Estimates, from a fitted model

Columns: ML-estimated band gap [electronvolts]; ML-estimated bulk modulus [gigapascals]
Li2La2Ti3O10: 3.6 127
FeP₂S₆: 2.0 24.4
Ge₀.₉₈As₀.₀₂: 0.70 69
As₀.₁Sb₁.₉S₃: 1.7 26.7
Zn(SbSe₂)₂: 1.1 28.0
Ca2FeBr6: 3.4 20.3
NiAlB₁₄ (No. 74): 1.6 203
BaCu₂SiS₄: 3.2 70
LiCd₂GaO₄: 3.1 95
Cs₂GeO₂: 3.0 21.8
KSmGeS4: 3.1 26.9
Ba₁.₉₇Rh₀.₀₃SmInSe₅: 2.2 43.8
Pr2ScTaO7 (Fd-3m): 4.2 156
Sr3Dy2P4S16: 3.1 38.2
Mg2STe0.95Se0.05: 3.5 51
ZnF(SbSe₃)₂: 1.4 30.8